# Properties predicted by machine learning for real and hypothetical materials (not calculations)

ML-DFT (r2SCAN) run on Cu3TlS2 (C2/m) finished: electron effective mass = 0.40 m_e